Learned estimates of DFT results for real and hypothetical materials (not first-principles results):

GaTi2Te4 [C2/m] by ML-r²SCAN+rVV10 → shear modulus 21.5 GPa
BaZnPF [P4/nmm] by ML-r²SCAN → shear modulus 33.3 GPa